About these data: all values are estimated by a machine-learned model of the named method and are neither calculated nor measured. Some random noise has been added.

Entry for the Cr_Si-Mn_i complex in zincblende SiGe (ordered alloy structure): ML-predicted DFT-HSE06 pairing energy for neutral pair from neutral constituents (isolated defects minus complex) = 2.2 eV.
Our ML-predicted DFT-HSE06 estimate of the interstitial detachment energy (cost of moving the added interstitial far from the cluster, all species neutral) for the As4V complex in diamond-cubic germanium after capturing the Ag interstitial is 2.9 eV.
For Au on Ge's site next to interstitial Li in zinc-blende SiGe (F-43m, an ordered alloy), we find the ML-predicted DFT-HSE06 pair binding energy for neutral pair from neutral constituents (energy cost of separating the pair) to be 1.1 eV.
The value we adopt for the ML-predicted DFT-HSE06 binding energy of the complex for neutral defects (energy released on pairing) of the P<sub>Ge</sub>–Hf<sub>i</sub> complex in α-germanium is 0.9 eV.
The ML-predicted DFT-HSE06 value of the sequential binding energy (energy with which the preformed neutral cluster holds one further neutral interstitial) for one Cr atom in an interstitial position held at a single P2V defect in diamond-cubic Ge (Fd-3m) is about 3.8 eV.
If ML-predicted DFT-HSE06 is used for the (Y_Si + Bi_Si) complex in silicon-I, the resulting complex binding energy (> 0 is attractive) for neutral pair from neutral constituents is about 2.15 eV.
With ML-predicted DFT-HSE06, the binding energy of the complex for neutral pair from neutral constituents (positive = bound) for the (Co_{i}–C_{i}) defect complex in silicon (Si) is 1.81 eV.
Using ML-predicted DFT-HSE06, we find that the trapping energy (energy released when the neutral cluster binds one more neutral interstitial) for the defect in diamond cubic silicon (Fd-3m, cubic) made by adding an interstitial N atom to a vacant site bordered by three Te in substitutional positions is 1.4 eV.
Within ML-predicted DFT-HSE06, the binding energy of the complex (neutral pair from neutral constituents, positive = bound) for Mg on Si's site next to interstitial C in diamond cubic Si (Fd-3m) comes to 2.3 eV.
With ML-predicted DFT-HSE06, the complex binding energy (isolated defects minus complex) for neutral defects for the copper-zinc pair (Cu(Ge)–Zn(Ge)) in zinc-blende Si0.5Ge0.5 (ordered alloy) is 0.5 eV.
According to ML-predicted DFT-HSE06, the pair binding energy for neutral pair from neutral constituents (positive = bound) for the Ti_Ge-Wᵢ associate in α-germanium equals about 1.9 eV.
The ML-predicted DFT-HSE06 result for the binding energy E_b for neutral defects (isolated defects minus complex) of germanium-site oxygen complexed with a manganese interstitial in zinc-blende Si0.5Ge0.5 (alloy in an ordered configuration) is about 2.5 eV.
Next is diamond cubic Si (Fd-3m) containing an interstitial B atom attached to a cluster of three In substituted next to a vacancy, where ML-predicted DFT-HSE06 puts the sequential binding energy (energy with which the preformed neutral cluster holds one further neutral interstitial) at about 3.6 eV.
Density functional theory with ML-predicted DFT-HSE06 puts the association energy for neutral pair from neutral constituents (positive if bound) for Na$_{i}$–Cr$_{i}$ in zinc blende SiGe (ordered alloy) at 0.9 eV.
The ML-predicted DFT-HSE06 prediction for the association energy (energy cost of separating the pair) for neutral pair from neutral constituents of Be on Si's site next to interstitial Cr in zinc-blende SiGe (F-43m, an ordered alloy) is 2.0 eV.
Our ML-predicted DFT-HSE06 estimate of the binding energy of the complex (neutral defects, positive if bound) for a Zn–S defect pair (Zn_i–S_i) in diamond-cubic germanium is 1.3 eV.
Our ML-predicted DFT-HSE06 estimate of the binding energy (positive if they attract) (between neutral defects) for F at an interstitial site adjacent to vanadium at an interstitial site in zinc-blende Si0.5Ge0.5 (alloy with ordered site occupancy) is about 1.4 eV.
If ML-predicted DFT-HSE06 is used for Sc at the Ge position adjacent to a vacant Si site (Sc$_\text{Ge}$–Va$_\text{Si}$) in zinc-blende Si$_{0.5}$Ge$_{0.5}$ (an ordered alloy), the resulting binding energy (positive if they attract) (between neutral defects) is about 2.96 eV.
